## tetragonal ordered Ga₀.₅Al₀.₅P (space group #115), nickel incorporated on the gallium sublattice
ML-HSE results
remark: further charges may be stable
acceptor level (−1/0) below Ec: 1.5 eV

## orthorhombic GaRhSnSr₂ (space group #59)
ML-r2SCAN+rVV10 results
stiffness matrix element C44: 21 GPa

## Ca5Nb4O15 (space group P-3m1)
ML-r2SCAN shifted to the HSE06 gap results
Δn at 589 nm: 0.09

## hexagonal CSnTaTi (space group #186)
ML-r²SCAN results
lightness in the CIE L*a*b* color space: 73

## orthorhombic lithium fluoroborate (LiBF₄) (space group #63)
ML-r²SCAN results
total infrared absorption intensity: 2455 km/mol

## orthorhombic O₂₄P₅Rh₆V (space group #44)
ML-r²SCAN results
splitting between the lowest and second-lowest conduction bands: 0.1 eV

## orthorhombic Er₂Ga₃Sn (space group #25)
ML-r²SCAN results
bulk modulus (K): 76 GPa

## trigonal C₃Mg₄N₄V₈ (space group #162)
ML-r²SCAN results
real part of the dielectric function at 633 nm: 1

## cubic lanthanum monoselenide (100) grown on rhombohedral KNdTe₂(101̄4)
ML-r2SCAN+rVV10 results
minimum interfacial distance: 3.1 Å

## Hf3SnGePd4 (space group P-3m1)
ML-r²SCAN results
stiffness matrix element C12: 139 GPa

## orthorhombic AsIrSn (space group #31)
ML-r²SCAN results
shear-wave speed cs: 2.6 km/s

## tetragonal CrNi₄Rh₅ (space group #123)
ML-r²SCAN results
ρλ: 7 ×10⁻¹⁶ Ω m²

## tetragonal Ag₃Ba₂InSn₄ (space group #115)
ML-r²SCAN results
reflectance at 650 nm: 50 %

## orthorhombic calcium scandate (100) with a tetragonal tungsten disilicide (001) overlayer, coincidence cell 4
ML-r2SCAN+rVV10 with HSE06 band edges results
remark: this method failed a lab check
p-type Schottky barrier: 3.1 eV

## Pd2CuN (space group P4/mmm)
ML-r²SCAN results
stiffness matrix element C33: 302 GPa

## amorphous B44Ge35Si21 oxynitride with 20% N
ML-r2SCAN+rVV10 results
remark: a learned potential made the glass
mean cationic coordination number ⟨CN⟩: 3.6